Estimates, from a fitted model

compound | ML-estimated forbidden gap [electron-volts]
Ca3Mn1.47Ni0.53O6 1.78
La3Mg2Sb3Se3O9 1.99
B0.97Co0.03N 4.56
C0.8N0.2 3.22
BaTiS2.52Te0.48 0.28
Cr2In4S9 1.44
SnCaSrO4 4.79
Se0.96S0.04 (P3221, #154) 1.90
YAgTe2O8 2.88
Rb3N 1.06
Cu2Mn0.95Cd0.05SnS4 1.60
K2Ni3Se4 0.84
BiOsS 0.59
RbTl0.99Na0.01HfO3 3.16
MnPdI4O12 1.89
TePb2Se0.96S0.04 0.25